Surrogate-model predictions

Task: estimate the surrogate HSE06 result for the Cr_i-Fe_i pair in tetragonal GeO2 (remark: shallow levels aren't counted).
Answer: +6/+5 ionization level above the VBM 0.16 eV

Task: estimate the ML-HSE06 result for one W atom in place of a host Hf atom and substitutional Ca on the Hf site on neighbouring sites in polar orthorhombic HfO2.
Answer: binding energy of the complex formed via Ca_Hf(-2) + W_Hf(-3) → Ca_Hf–W_Hf(-5) -0.73 eV

Q: What does ML-r2SCAN give for Co migration by the interstitial mechanism in InGaZnO4 [P2/m] (ordered crystalline, charge +3)?
A: The migration energy is 1.44 eV.

Task: estimate the ML-estimated HSE06 result for the Ga-on-Si substitution in the first coordination shell of the Sn_Si substitutional defect in low quartz (SiO2).
Answer: fixed-charge binding energy (q = +1) 0.17 eV

Task: estimate the ML-HSE06 result for a nearest-neighbor pair of substitutional Ti on the Si sublattice and Ga at a N site in β-Si3N4.
Answer: binding energy (attraction positive) for Ga_N(+3) + Ti_Si(0) → Ga_N–Ti_Si(+3) 1.56 eV

Task: estimate the ML-predicted HSE06 result for the C_In-V_O complex in bixbyite In2O3.
Answer: binding energy (positive if they attract) (C_In(+1) + v_O(+1) + e⁻ → C_In–v_O(+1)) 1.24 eV

Task: estimate the ML-HSE06 result for a K_Si substitution next to a copper atom at an interstitial site in silicon.
Answer: defect-pair binding energy for K_Si(0) + Cu_i(+1) → K_Si–Cu_i(+1) 0.89 eV

Q: What does ML-predicted HSE06 give for P on the Ge site paired with a Ge interstitial in zinc-blende SiGe [F-43m] (an ordered alloy) (remark: shallow levels aren't counted)?
A: The transition level above valence band (+1/0) is 0.89 eV.

Q: What does ML-estimated HSE06 give for Li on Ti's site next to interstitial N in rutile TiO2 [P42/mnm]?
A: The defect-pair binding energy for Li_Ti(-3) + N_i(-1) → Li_Ti–N_i(-4) is 0.01 eV.

Task: estimate the ML-predicted hybrid DFT (HSE06) result for vanadium interstitial migration in cuprite copper(I) oxide (+3 charge state).
Answer: migration barrier 1 eV

Q: What does estimated HSE06 give for P on N's site next to interstitial Mn in BN [F-43m]?
A: The binding energy (positive if they attract) (Fermi level at mid-gap) is 0.57 eV.

Task: estimate the estimated HSE06 result for the nearest-neighbour pair of Te occupying one Ge site and one N atom in place of a host Ge atom in diamond-cubic Ge [Fd-3m].
Answer: binding energy (Fermi level at the conduction band's bottom) 1.77 eV

Q: What does ML-predicted HSE06 give for a Be_i interstitial beside a Ge atom occupying a La site in rhombohedral LaAlO3?
A: The reaction energy gain for Ge_La(-2) + Be_i(0) → Ge_La–Be_i(-2) is 2.38 eV.

Task: estimate the estimated HSE06 result for Ga_i(0) in C [Fd-3m] (diamond-cubic).
Answer: diffusion barrier 3.09 eV

Task: estimate the estimated r2SCAN result for vacancy-mediated C diffusion in ZrO2 [P21/c] (monoclinic, on Zr's site, paired with a vacancy of Zr, charge -4).
Answer: migration barrier 3.55 eV

Task: estimate the ML-HSE06 result for As at a N site paired with Ti in place of one Ga atom in wurtzite GaN.
Answer: pair binding energy at total charge 0 0.29 eV